ML-DFT (r2SCAN) gives monoclinic La8AlPt2 intermetallic (space group C2/m) a predicted band gap of 0.00 eV.